a-Ge0.18P0.18Se0.18S0.46; ML-r²SCAN with HSE06's shift (remark: a learned potential made the glass; this method failed a lab check); predicted band gap energy by the Tauc method: 2.17 eV
a-As0.19Te0.13Se0.56S0.12; ML-r²SCAN with HSE06's shift (remark: a learned potential made the glass; this method failed a lab check); predicted band gap energy by the Tauc method: 1.27 eV
a-HfLaOxNy (Hf:La = 60:40, O:N = 50:50); ML-r²SCAN with HSE06's shift (remark: a learned potential made the glass; this method failed a lab check); predicted band gap energy by the Tauc method: 3.13 eV
amorphous Al51Ta39Si10 oxide; ML-r²SCAN with HSE06's shift (remark: a learned potential made the glass; this method failed a lab check); predicted band gap energy by the Tauc method: 4.97 eV